Calculated results with some random noise added

monoclinic ZrO2 in P21/c, Mg on Zr's site next to Sc on Zr's site by approximate HSE06 (remark: the host may rearrange around Mg_Zr–Sc_Zr(0)) -> complex binding energy for neutral defects (positive if bound) 0.87 eV
4H-silicon carbide, Mg-Ga pair (Mg_Si–Ga_Si) by approximate HSE06 -> complex binding energy for Ga_Si[1-] + Mg_Si[1+] → (Ga_Si-Mg_Si)[0] (positive if bound) 0.52 eV
monoclinic HfO2 in P21/c, Zr on Hf's site next to a vacancy of O by approximate HSE06 -> complex binding energy for Fermi level at the host's own trapped hole's level (positive if bound) 0.24 eV
rutile germania in P4₂/mnm, Sb-Al pair (Sb_Ge–Al_Ge) by approximate HSE06 -> complex binding energy for p-type limit, E_F = E_v (positive if bound) -0.09 eV
c-silicon, Pt-As pair (Pt_Si–As_Si) by approximate HSE06 -> complex binding energy for p-type limit, E_F = E_v (positive if bound) 0.08 eV
zinc-blende GaP in F-43m, Si on Ga's site next to interstitial H by approximate HSE06 -> (2+/0) level relative to the valence band maximum 0.57 eV
θ-aluminum oxide, diffusion of interstitial Zr, +2 charge state by approximate HSE06 -> migration barrier along [0 0 1] 1.89 eV
ordered Hf₀.₅Zr₀.₅O₂ in Pc, W-Mg pair (W_Hf–Mg_Hf), ordered arrangement of the alloy atoms by approximate HSE06 (remark: the host may rearrange around Mg_Hf(0)) -> complex binding energy for neutral defects (positive if bound) 5.2 eV
β-gallium(III) oxide in C2/m, Zn-Fe pair (Zn_Ga–Fe_Ga) by approximate HSE06 -> (2+/1+) level relative to the valence band maximum 0.51 eV
diamond-cubic carbon, diffusion of interstitial Ar, neutral by approximate HSE06 (remark: At the highest saddle the closed shell isn't the lowest electronic state) -> migration barrier in all three dimensions 3.02 eV
wurtzite aluminum nitride, O-Li pair (O_N–Li_Al) by approximate HSE06 -> complex binding energy for Li_Al[1-] + O_N[1+] → (Li_Al-O_N)[0] (positive if bound) 1.26 eV
bixbyite indium(III) oxide in Ia-3, F-F pair (Fᵢ–F_O) by approximate HSE06 (remark: F_i can rearrange into a lower defect) -> complex binding energy for F_O[1+] + Fᵢ[1-] → (F_O-Fᵢ)[0] (positive if bound) 0.96 eV
wurtzite ZnO in P63mc, Sn on Zn's site next to interstitial H by approximate HSE06 -> complex binding energy for neutral defects (positive if bound) 0.82 eV